Learned estimates of DFT results for materials that may not exist (not simulated directly)

| Compound | Space group | System | Method | Remark | Result |
|---|---|---|---|---|---|
| HgSe | P63mc | Sc-for-Hg substitution, under the most favorable growth conditions for the defect | ML-r2SCAN+rVV10 with HSE06 band edges | further charges may be stable | formation energy for EF in the middle of the band gap 0.2 eV |
| CaMg₂Bi₂(0001) [P3̄m1]/YNiSb(110) [F4̄3m] heterointerface | - | - | ML-r2SCAN+rVV10 with HSE06 band edges | - | valence band offset (CaMg₂Bi₂ relative to YNiSb) 0.1 eV |
| Pt(111) deposited on YTaO₄(1̄11) (M′-fergusonite structure) | - | - | ML-r2SCAN+rVV10 with HSE06 band edges | - | n-type barrier height 2.7 eV |
| junction between Zn₀.₀₆₂₅Cd₀.₉₃₇₅Te and In₀.₀₆₂₅Ga₀.₉₃₇₅Sb grown on CdTe(001) | - | - | ML-HSE06+SOC | this method failed a lab check | conduction band offset (In₀.₀₆₂₅Ga₀.₉₃₇₅Sb relative to Zn₀.₀₆₂₅Cd₀.₉₃₇₅Te) -0.5 eV |